Q: What does ML-HSE06 hybrid DFT give for substitutional F (F_Se) in selenium (P3121, no. 152) (remark: further charges may be stable)?
A: The E(+1/0) - E_VBM is 0.3 eV.

Task: estimate the ML model of the study of a defect (r2SCAN, against HSE06's band edges) result for Cu in an interstitial position (Cu_i) in BeCN2 (I-42d, no. 122) (remark: further charges may be stable).
Answer: ΔHf of the defect at EF = E_VBM + Eg/2 in its most favorable growth limit 3.7 eV

Q: What does an ML model of a dielectric-dependent hybrid with spin–orbit coupling give for β-AlGaO3/β-In0.25Ga1.75O3 on β-Al0.25Ga1.75O3(−201) (remark: this method failed a lab check)?
A: The VBO (β-AlGaO3 − β-In0.25Ga1.75O3) is -0.3 eV.

Q: What does ML-r2SCAN with HSE06 band edges give for a PdTe contact on 3C-SiC(001) (remark: this method failed a lab check)?
A: The n-type Schottky barrier height is 0.5 eV.

Q: What does ML-r2SCAN+rVV10 give for Ba3Tl2Bi3 (Cmcm)?
A: The bare plasma frequency ωpl is 1.8 eV.

Q: What does ML-RPBE give for the (105) face of FrSb3 (I4/mmm, no. 139)?
A: The energy of hydrogen adsorption with the revised Perdew–Burke–Ernzerhof (RPBE) functional is 0.5 eV.

Q: What does ML-r2SCAN meta-GGA give for Pt at infinite dilution in palladium?
A: The ΔH_sol (elemental solute reference) is -0.1 eV.

Task: estimate the ML-r2SCAN meta-GGA result for the (021) face of GaTi8Sc3C5N2 (Cm, no. 8).
Answer: workfunction 3.6 eV